Al1 Sc3 Zr4 in Immm
functional: ML-r²SCAN
G: 42.4 GPa

Ni5Ga3 on Si(001), with segregated H
functional: ML-r²SCAN
interfacial energy per unit area (γ_int): 0.44 J m⁻²

NaC3O3N3H3Cl in R3m
functional: ML-HSE
estimated electronic band gap: 6.16 eV

B-type pentoxide-structured Nb2O5(111)–CuAu(101) interface
functional: ML-r²SCAN+rVV10 with HSE06 band edges
n-type barrier height: 0.66 eV

Hf1 Nb1 O4 in Cmm2
functional: ML-GGA-PBEsol
G: 83 GPa

O1 Rb3 S3 V1 in P63mc
functional: ML-DD-r²SCANH
estimated electronic band gap: 4.20 eV

S6 Sb3 Sc1 in R-3, (14-50)-oriented surface, from the bulk band edges
functional: ML-r²SCAN+rVV10
E_vac − E_VBM: 5.55 eV

Cs2 Hf3 O6 in C2/c, calculated at 300 K
functional: ML-r²SCAN+rVV10
isotopically pure lattice thermal conductivity: 4.3 W/m-K

Fe1 Pt1 U6 in P63/mmc
functional: ML-r²SCAN
plasma frequency: 2.62 eV

Ba3 Cr16 O23 in Fm-3m
functional: ML-r²SCAN
remark: without LO-TO splitting
highest phonon wavenumber at q = 0 (without LO–TO splitting): 698 cm-1

Pd1 S2 Sr1 in Pmna
functional: ML-r²SCAN
G: 23.1 GPa

Mo1 Pa1 Re1 Sb3 in Pmmm
functional: ML-r²SCAN+rVV10
G: 68 GPa